According to ML-r²SCAN+rVV10, CaNa4Si2Se6 (C2) has an orientation-averaged linear expansion coefficient α(300 K) of 21.4 ×10⁻⁶ K⁻¹. At the ML model of the study of adsorption in HSE06 (starting from r²SCAN's structures) level, the (010) facet of In5Rh2Ba (Immm) shows an adsorption energy E_ads of O at the HSE06 level of -0.14 eV. According to ML-r²SCAN+rVV10 with HSE06 band edges, Fm-3m TiN(100) on F-43m CdSe(110) (remark: this method failed a lab check) has a Schottky barrier Φn of -0.17 eV. At the ML-r²SCAN+rVV10 with HSE06 band edges level, the orthorhombic perovskite-structured LaScO3 (010)/Os (0001) interface shows a Schottky barrier Φn of 3.13 eV. At the ML-r²SCAN level, Ca2Mg10As10P (R3) shows an average LTC at room temperature excluding isotope scattering, from r2SCAN Boltzmann transport calculations of 1.94 W/(m·K). According to an ML model of the study of a defect (r²SCAN, against HSE06's band edges), interstitial H in Ba4Ta2InGaO12 (P2/c) (remark: further charges may be stable) has an E_form (mid-gap Fermi level, growth conditions favoring the defect) of 1.10 eV. At the ML model of a dielectric-dependent hybrid + spin-orbit coupling level, the PbHfO3/LaScxLu1−xO3 (x = 0.75) heterojunction (substrate: La0.5Bi0.5In0.5Y0.5O3(001)) (remark: this method failed a lab check) shows a conduction band step from PbHfO3 to LaSc0.75Lu0.25O3 of 2.24 eV. According to ML-r²SCAN, TaMgF6 (C2/m) has an estimated band gap Eg of 0.89 eV.